Surrogate-model predictions

crystal & theory & remark & work of separation [J m⁻²] \\
\hline
CsCl-type TbZn(110) grown on cubic Ge(111) & ML-r2SCAN+rVV10 & this method failed a lab check: work of separation & 2.2 \\
rhombohedral NaErS$_2$(0001) grown on orthorhombic BaTiO$_3$(100) & ML-r2SCAN+rVV10 & - & 0.8 \\
cubic SiGe(110) grown on mullite-type Bi$_2$Al$_4$O$_9$(010) & ML-r2SCAN+rVV10 & - & 1 \\
hexagonal Ru$_2$B$_3$(10$\bar{1}$2) grown on cubic HfRu(100) & ML-r2SCAN+rVV10 & - & 5.1 \\
bcc Na(110) grown on tetragonal HfSiS(001) & ML-r2SCAN+rVV10 & - & 0.7 \\
hexagonal TiB$_2$(0001) grown on orthorhombic InGaN$_2$(100) [wurtzite (11-20)] & ML-r2SCAN+rVV10 & this method failed a lab check: work of separation & 4.6 \\
tetragonal BaCu$_2$O$_2$(100) grown on cubic K$_2$PdCl$_6$(111) & ML-r2SCAN+rVV10 & - & 0.9 \\
Pm-3m K3AuO(110) on Pnnm In4Te3(010) & ML-r2SCAN+rVV10 & - & 0.7 \\
antifluorite Rh$_2$P(111) grown on rutile RuO$_2$(101) & ML-r2SCAN+rVV10 & - & 1.8 \\
Pm-3n Cr3Si(100) on Fm-3m CoSi2(111) & ML-r2SCAN+rVV10 & - & 4.1 \\
hexagonal Ru(10$\bar{1}$0) grown on hcp Os(10$\bar{1}$1) & ML-r2SCAN+rVV10 & - & 6.2 \\
SiO$_2$(001) (P4$_1$2$_1$2) grown on trirutile Bi$_2$MgO$_6$(100) & ML-r2SCAN+rVV10 & - & 2 \\
Fdd2 Y3Ge5(011) on Fm-3m PaN(100) & ML-r2SCAN+rVV10 & - & 1.8 \\
rhombohedral Zr$_3$O(0001) grown on cubic Mo$_3$Si(110) & ML-r2SCAN+rVV10 & - & 4.4 \\
P-3m1 Co2AlSi2(0001) on P21/m HfSe3(10-1) & ML-r2SCAN+rVV10 & this method failed a lab check: work of separation & 1 \\
rhombohedral B$_6$P(10$\bar{1}$1) grown on tetragonal PtS(101) & ML-r2SCAN+rVV10 & - & 2.1 \\